Estimates for ideal, clean interfaces

| crystal | functional | remark | W_sep [J m⁻²] |
|---|---|---|---|
| fcc Au(100)/orthorhombic ScSi(010) junction | ML-estimated r2SCAN+rVV10 | - | 2.76 |
| TiAl(101)/Ti-ended Ti₃SiC₂(0001) interface | ML-estimated r2SCAN+rVV10 | this method has passed no lab check, and failed one on pairs that react | 3.94 |
| orthorhombic Ca₂SnO₄(010)/cubic GaN(110) junction | ML-estimated r2SCAN+rVV10 | - | 2.33 |
| hcp Er(0001)/orthorhombic Al₂TiO₅(010) junction | ML-estimated r2SCAN+rVV10 | this method failed a lab check: work of separation | 2.33 |
| Cr(110)/TiC(001) interface | ML-estimated r2SCAN+rVV10 | this method has passed no lab check, and failed one on pairs that react | 3.48 |
| antifluorite Rh₂P(111)/hexagonal WC(112̄0) junction | ML-estimated r2SCAN+rVV10 | - | 3.61 |
| tetragonal ZrSiSe(001)/monoclinic CoGe(100) junction | ML-estimated r2SCAN+rVV10 | - | 0.83 |
| 413 MAX phase AlTi₄N₃(0001)/tetragonal Sr₄P₂O(001) junction | ML-estimated r2SCAN+rVV10 | this method failed a lab check: work of separation | 1.39 |
| pyrite-type PdAs₂(110)/orthorhombic SrZrO₃(010) junction | ML-estimated r2SCAN+rVV10 | this method failed a lab check: work of separation | 0.72 |
| monoclinic Sr₂Ru₃O₁₀(101̄)/tetragonal BaO₂(001) junction | ML-estimated r2SCAN+rVV10 | this method failed a lab check: work of separation | 0.66 |
| Fm-3m CaTe(100) on P4/nmm LaCuOS(001) | ML-estimated r2SCAN+rVV10 | - | 0.89 |
| α-Ti₃AlC₂(0001)/orthorhombic Cu₃Sn(100) junction | ML-estimated r2SCAN+rVV10 | - | 3.56 |